formula & theory & remark & ideal work of separation (W$_{sep}$) [J/m2] \\
\hline
PdAs$_{2}$ (100) (Pa-3)/ZnTiO$_{3}$ (0001) (R-3) stack & ML-r2SCAN+rVV10 & this method failed a lab check & 0.61 \\
Nb$_{3}$Sn (100) (Pm-3n)/CaIr$_{2}$P$_{2}$ (0001) (P3$_{2}$21) stack & ML-r2SCAN+rVV10 & this method failed a lab check & 3.41 \\
Cs (100) (Im-3m)/SrGa$_{4}$O$_{7}$ (100) (C2/c) stack, lattice match 2 & ML-r2SCAN+rVV10 & this method failed a lab check & 1.43 \\
W$_{2}$B (101) (I4/mcm)/SiO$_{2}$ (100) (I-42d) stack & ML-r2SCAN+rVV10 & this method failed a lab check & 2.63 \\
Pt$_{3}$Si (110) (C2/m)/GeF$_{2}$ (100) (P2$_{1}$2$_{1}$2$_{1}$) stack & ML-r2SCAN+rVV10 & this method failed a lab check & 0.92 \\
MgTi$_{2}$O$_{5}$ (001) (Cmcm)/BaBiO$_{3}$ (111) (C2/m) stack & ML-r2SCAN+rVV10 & this method failed a lab check & 1.29 \\
Cmcm TaB(010) on P31c Si3N4(10-10) & ML-r2SCAN+rVV10 & this method failed a lab check & 3.99 \\
LaScO$_{3}$ (100) (Pnma)/AlInN$_{2}$ (010) (Pmc2$_{1}$) [wurtzite (10-10)] stack & ML-r2SCAN+rVV10 & this method failed a lab check & 1.74 \\
P6/mmm LaZn5(10-10) on Pnma ScAlO3(110), fit 2 & ML-r2SCAN+rVV10 & this method failed a lab check & 1.71 \\
HoHg (110) (Pm-3m)/Ga$_{2}$O$_{3}$ (100) (C2/m) stack & ML-r2SCAN+rVV10 & this method failed a lab check & 1.83 \\
Pnma Ir2Si(001) on Cmce Bi2TeO6(010) & ML-r2SCAN+rVV10 & this method failed a lab check & 2.42 \\
Pt (111) (Fm-3m)/TlAlF$_{4}$ (001) (P4/mmm) stack & ML-r2SCAN+rVV10 & this method failed a lab check & 0.51 \\
PdAs$_{2}$ (100) (Pa-3)/Ba$_{2}$HfS$_{4}$ (001) (I4/mmm) stack & ML-r2SCAN+rVV10 & this method failed a lab check & 0.61 \\
CaGeN$_{2}$ (001) (I-42d)/Rh$_{2}$O$_{3}$ (010) (Pbcn) stack & ML-r2SCAN+rVV10 & this method failed a lab check & 3.20 \\
BaAgSb (0001) (P6$_{3}$/mmc)/SrMg$_{2}$N$_{2}$ (0001) (P-3m1) stack, lattice match 2 & ML-r2SCAN+rVV10 & this method failed a lab check & 0.54 \\
TiW (100) (Fd-3m) [bcc (100)]/As$_{2}$Te$_{3}$ (001) (C2/m) stack & ML-r2SCAN+rVV10 & this method failed a lab check & 3.36 \\